ML estimates for possibly hypothetical materials:

According to ML-r2SCAN, In2Ni2Si (space group Immm) has an interband contribution to ε_2 at 1 eV of 23.
At the ML-r2SCAN level, ThSrAu2Ga2 (space group P-3m1, No. 164) shows an interband contribution to ε_2 at 1 eV of 26.
At the ML-r2SCAN level, Li2AgK (space group F-43m) shows an interband contribution to ε_2 at 1 eV of 19.
At the ML-r2SCAN level, GaRh4Sn6 (space group I-42m, No. 121) shows an interband contribution to ε_2 at 1 eV of 20.
At the ML-r2SCAN level, Ca4PdRh (space group P1) shows an interband contribution to ε_2 at 1 eV of 30.
According to ML-r2SCAN+rVV10, Na2Pt2In (space group P-3m1, No. 164) has an interband contribution to ε_2 at 1 eV of 17.
According to ML-r2SCAN, La3Cu2Pt4 (space group Fddd, No. 70) has an interband contribution to ε_2 at 1 eV of 26.
According to ML-r2SCAN, Rb4Zn3Ag (space group Cmcm, No. 63) has an interband contribution to ε_2 at 1 eV of 18.
At the ML-r2SCAN level, LaAl (space group P63/mmc, No. 194) shows an interband contribution to ε_2 at 1 eV of 48.
According to ML-r2SCAN, CaHfK (space group P4/nmm, No. 129) has an interband contribution to ε_2 at 1 eV of 26.
At the ML-r2SCAN level, SrRuIr2B (space group P4/mmm, No. 123) shows an interband contribution to ε_2 at 1 eV of 26.
According to ML-r2SCAN, ScCo2CP (space group Cmcm, No. 63) has an interband contribution to ε_2 at 1 eV of 29.
At the ML-r2SCAN level, Ca2MnGe3 (space group Pmm2) shows an interband contribution to ε_2 at 1 eV of 17.
At the ML-r2SCAN level, Cr2PdZn3 (space group P63/mmc, No. 194) shows an interband contribution to ε_2 at 1 eV of 32.
At the ML-r2SCAN level, Ca5La9Al2P12Ir12 (space group Immm, No. 71) shows an interband contribution to ε_2 at 1 eV of 19.
At the ML-r2SCAN level, Zr3Ni9IrPt (space group Cmcm, No. 63) shows an interband contribution to ε_2 at 1 eV of 47.